Estimates from a network trained on simulations for materials that may not exist (not calculations):

## monoclinic Ba2BiTaS6 in C2/m
ML-r2SCAN+rVV10 results
hole mass: 0.72 m₀